A fitted model's guesses for possibly hypothetical materials.

## amorphous Y0.8Zr0.2O1.6 on monolayer MoS2
ML-r²SCAN with hybrid band edges results
remark: a learned potential made the glass; this method failed a lab check
electron barrier: 3.36 eV